Estimates for ideal, clean interfaces

rock-salt InTe (100) grown on CsCl-type LiTl (111); ML-r2SCAN+rVV10; interface separation energy: 0.9 J/m²
Pb (001) coating on SiO2 (101) (α-cristobalite structure); ML-r2SCAN+rVV10 (remark: this method failed a lab check: a work of adhesion's change between two substrates); work of interfacial separation per unit area: 0.22 J/m²
orthorhombic Ti9Se2 (010) grown on cubic Laves phase PrPt2 (100); ML-r2SCAN+rVV10; interface separation energy: 2.78 J/m²
orthorhombic GaO2H (100) grown on trigonal SrMg2N2 (10-11); ML-r2SCAN+rVV10; interface separation energy: 1.31 J/m²
orthorhombic NiSi (001) grown on cementite-type Cr3C (011); ML-r2SCAN+rVV10; interface separation energy: 4.18 J/m²
PbFCl-type BaHCl (101) grown on monoclinic HgCdO2 (100); ML-r2SCAN+rVV10; interface separation energy: 0.61 J/m²
Fm-3m ZrN(100) on P-3m1 SnSe2(0001); ML-r2SCAN+rVV10 (remark: this method failed a lab check: work of separation); interface separation energy: 1.55 J/m²
orthorhombic AuSn4 (001) grown on rhombohedral SnSb2Te4 (0001); ML-r2SCAN+rVV10 (remark: this method failed a lab check: work of separation); interface separation energy: 0.41 J/m²
AlB2-type YSi2 (11-20) grown on cubic PtAl (110); ML-r2SCAN+rVV10; interface separation energy: 2.74 J/m²
Cmcm YGe(111) on P42/ncm AuBr(001); ML-r2SCAN+rVV10 (remark: this method failed a lab check: work of separation); interface separation energy: 0.6 J/m²
cubic ZrIr3 (100) grown on tetragonal TiAl3 (112); ML-r2SCAN+rVV10; interface separation energy: 5.19 J/m²
orthorhombic Mo2C (010) grown on tetragonal Zr2Ni (110); ML-r2SCAN+rVV10; interface separation energy: 4.7 J/m²